{"formula": "SrGeTeO₆", "sg": "P312, #149", "case": "F on the Te site (FTe)", "xc": "ML-r2SCAN with HSE06 band edges", "remark": "further charges may be stable", "transition level above valence band (+1/0) [eV]": 1.76}
{"formula": "Ti₂In₂O₇", "sg": "C2/m, #12", "case": "Al on the Ti site (AlTi)", "xc": "ML-r2SCAN with HSE06 band edges", "remark": "further charges may be stable", "transition level above valence band (+1/0) [eV]": 0.97}
{"formula": "BiIr₂Ti₂As", "sg": "Pm, #6", "case": "O on the As site (OAs)", "xc": "ML-hybrid DFT (HSE06)", "remark": "further charges may be stable", "transition level above valence band (+1/0) [eV]": 0.13}
{"formula": "SiO2", "sg": "Cc", "case": "N on O's site", "xc": "ML-DD-RSH-CAM", "remark": "further charges may be stable", "transition level above valence band (+1/0) [eV]": 3.15}
{"formula": "InAl3N4", "sg": "C2", "case": "Sn on In's site", "xc": "ML-hybrid DFT (HSE06)", "remark": "further charges may be stable", "transition level above valence band (+1/0) [eV]": 3.63}
{"formula": "BiGaCu₂Se₂S₂", "sg": "P2₁/c, #14", "case": "In on the Cu site (InCu)", "xc": "ML-r2SCAN with HSE06 band edges", "remark": "further charges may be stable", "transition level above valence band (+1/0) [eV]": 1.15}
{"formula": "InAs (indium arsenide)", "sg": "P6₃mc, #186", "case": "S on the As site (SAs)", "xc": "ML-r2SCAN+rVV10 with HSE06 band edges", "remark": "further charges may be stable", "transition level above valence band (+1/0) [eV]": 0.46}
{"formula": "YSbO₄", "sg": "P4/nbm, #125", "case": "N on the O site (NO)", "xc": "ML-r2SCAN with HSE06 band edges", "remark": "further charges may be stable", "transition level above valence band (+1/0) [eV]": 1.48}
{"formula": "Sr2BeO3", "sg": "Pnma", "case": "La on Sr's site", "xc": "ML-DD-RSH-CAM", "remark": "further charges may be stable", "transition level above valence band (+1/0) [eV]": 6.57}
{"formula": "SnHgAg₂Te₃S", "sg": "Cm, #8", "case": "Br on the Te site (BrTe)", "xc": "ML-DD-RSH-CAM", "remark": "further charges may be stable", "transition level above valence band (+1/0) [eV]": 0.56}
{"formula": "RuBiSe", "sg": "P2₁/c, #14", "case": "F on the Se site (FSe)", "xc": "ML-hybrid DFT (HSE06)", "remark": "further charges may be stable", "transition level above valence band (+1/0) [eV]": 0.46}
{"formula": "ordered BeGeAs₀.₅P₁.₅", "sg": "C2, #5", "case": "Mn on the Ge site (MnGe)", "xc": "ML-hybrid DFT (HSE06)", "remark": "further charges may be stable", "transition level above valence band (+1/0) [eV]": 0.01}